Machine-learning estimates, not calculations

formula; theory; remark; work of separation per unit area [J m⁻²]
rhombohedral MoB₂(101̄4)/fcc Cu(100); estimated r2SCAN+rVV10; -; 3.2
MgCu2-type ZrW₂(110)/cubic MgSe₂(110); estimated r2SCAN+rVV10; this method failed a lab check: work of separation; 3.5
body-centered cubic K(100)/tetragonal Fe₂B(211); estimated r2SCAN+rVV10; -; 1.1
orthorhombic Fe₃Al₂Si₄(010)/monoclinic HfSe₃(101̄); estimated r2SCAN+rVV10; this method failed a lab check: work of separation; 2.3
P63/mmc Ti2InN(0001) on Cmmm Ta5B6(010); estimated r2SCAN+rVV10; -; 5.9
tetragonal Hf₅Te₄(110)/full-Heusler Co₂FeSi(100); estimated r2SCAN+rVV10; -; 2.2
MgCu2-type HfMo₂(100)/tetragonal SrS₂(001); estimated r2SCAN+rVV10; this method failed a lab check: work of separation; 3.3
C2221 Y3TaO7(010) on I41/a CaWO4(001); estimated r2SCAN+rVV10; -; 1.5
hexagonal Zn(0001)/orthorhombic BaCO₃(100); estimated r2SCAN+rVV10; this method failed a lab check: work of separation; 0.5
face-centered cubic Au(100)/columbite-type MgNb₂O₆(100); estimated r2SCAN+rVV10; this method failed a lab check: work of separation; 0.7
cubic ScAs(100)/orthorhombic AlInN₂(110) [wurtzite (10-10)]; estimated r2SCAN+rVV10; this method failed a lab check: work of separation; 1.5
tetragonal AlInAs₂(001) [zincblende (100)]/cubic InP(100); estimated r2SCAN+rVV10; -; 1.7
inverse perovskite Ti₃AlN(110)/trigonal MgI₂(0001); estimated r2SCAN+rVV10; this method failed a lab check: work of separation; 0.5
hexagonal Co(101̄1)/hexagonal BN(0001); estimated r2SCAN+rVV10; this method failed a lab check: work of separation; 0.4
R-3c Zr3O(10-11) on Pnnm CuSe2(010); estimated r2SCAN+rVV10; -; 4.3
hexagonal Zr(101̄1)/hexagonal NiSb(0001); estimated r2SCAN+rVV10; -; 4